amorphous AlLaO3 on a 1L-WSe2 substrate
functional: ML-r2SCAN with hybrid band edges
remark: a learned potential made the glass; this method failed a lab check
electron barrier: 2.60 eV

La–Al–O glass (25.2 at.% La, 14.8 at.% Al and 60 at.% O)
functional: ML-r2SCAN+rVV10
remark: a learned potential made the glass
formation energy: -3.56 eV/atom

Ga–Si–O–N glass (26.3 at.% Ga, 16.1 at.% Si, 29.4 at.% O and 28.2 at.% N)
functional: ML-r2SCAN+rVV10
remark: a learned potential made the glass
formation energy: -1.53 eV/atom

(H3O)Cl·5H2O (space group Pbcm, no. 57)
functional: ML-r2SCAN+rVV10
formation energy: -1.05 eV per atom

amorphous Te63Ta37 oxide
functional: ML-r2SCAN with HSE06's shift
remark: a learned potential made the glass; this method failed a lab check
predicted Tauc gap: 3.78 eV

La5AgS8 (space group I-4)
functional: ML-r2SCAN+rVV10
predicted band gap: 1.89 eV

copper bismuthate (Bi2CuO4) (space group P4/ncc, no. 130), (102) slab
functional: ML-r2SCAN
ionization potential: 4.66 eV

InRhCl6 (space group C2, no. 5)
functional: ML-r2SCAN+rVV10
formation energy: -1.18 eV per atom